| crystal | functional | interface energy E_int [J/m^2] |
|---|---|---|
| film of ScNi2Ga on F-terminated diamond(100) | ML-DFT-r2SCAN | -2.9 |